Machine-learning estimates, not calculations

According to ML-HSE06, a defect pair of an interstitial beryllium atom and a substitutional arsenic impurity at the silicon site in beta-Si3N4 has a binding energy (positive if they attract) (As_Si(-3) + Be_i(0) → As_Si–Be_i(-3)) of 2.09 eV. According to ML-predicted HSE06, Mn on Ga's site next to interstitial Cu in wurtzite GaN (P63mc) has a binding energy (positive if they attract) (Fermi level at the conduction band's bottom) of 0.96 eV. According to ML-predicted HSE06, Cd on C's site next to a vacancy of Si in 3C-SiC (F-43m) has a binding energy (positive if they attract) (Cd_C(+1) + v_Si(0) → Cd_C–v_Si(+1)) of 4.89 eV. According to surrogate HSE06, a defect pair of the gallium self-interstitial and a substitutional fluorine impurity at the oxygen site in β-Ga2O3 has a binding energy (positive if they attract) (F_O(+1) + Ga_i(+3) → F_O–Ga_i(+4)) of -1.16 eV. At the surrogate HSE06 level, a defect pair of a substitutional sulfur impurity at the oxygen site and a substitutional lanthanum impurity at the tin site in rutile SnO2 shows a binding energy (positive if they attract) (La_Sn(-1) + S_O(0) → La_Sn–S_O(-1)) of 0.14 eV. At the ML-predicted HSE06 level, a defect pair of a substitutional nitrogen impurity at the oxygen site and a substitutional beryllium impurity at the scandium site in cubic Sc2O3 shows a binding energy (positive if they attract) (Be_Sc(-1) + N_O(+1) → Be_Sc–N_O(0)) of 1.3 eV. At the ML-predicted HSE06 level, a defect pair of a substitutional phosphorus impurity at the oxygen site and a substitutional lutetium impurity at the hafnium site in monoclinic HfO2 shows a binding energy (positive if they attract) (Lu_Hf(-1) + P_O(-1) → Lu_Hf–P_O(-2)) of -0.26 eV. At the ML-predicted HSE06 level, Zn on Ga's site next to interstitial F in CuAu-I ordered InGaAs2 (P-4m2) (an ordered alloy) shows a binding energy (positive if they attract) (Fermi level at the valence band's top) of 0.4 eV. At the ML-HSE06 level, a defect pair of a substitutional silicon impurity at the zirconium site and a substitutional indium impurity at the zirconium site in monoclinic ZrO2 (P21/c) shows a binding energy (positive if they attract) (between neutral defects) of 0.76 eV. At the ML-HSE06 level, a defect pair of an aluminum vacancy and a substitutional carbon impurity at the aluminum site in θ-Al2O3 (C2/m) shows a binding energy (positive if they attract) (C_Al(-1) + v_Al(-3) → C_Al–v_Al(-4)) of -0.57 eV. At the ML-predicted HSE06 level, a vacancy of Ge next to interstitial Cu in zinc-blende SiGe (F-43m) (an ordered alloy) shows a binding energy (positive if they attract) (v_Ge(0) + Cu_i(+1) → v_Ge–Cu_i(+1)) of 1.28 eV. According to ML-estimated HSE06, a defect pair of an interstitial hydrogen atom and a substitutional zinc impurity at the lanthanum site in hexagonal La2O3 has a binding energy (positive if they attract) (Zn_La(-1) + H_i(-1) → Zn_La–H_i(-2)) of 0.31 eV.